Rough figures, taken from calculations and perturbed at random

approximate HSE06 run on silicon, Pt_Si-Li_i pair finished: binding energy of the complex formed via Pt_Si(-1) + Li_i(+1) → Pt_Si–Li_i(0) = 0.45 eV
approximate HSE06 run on monoclinic HfO2 [P21/c], S_O substitution (remark: the host may rearrange around S_O(+6); S_O(+6) may not be converged) finished: E(+6/+4) − E_VBM = 0.88 eV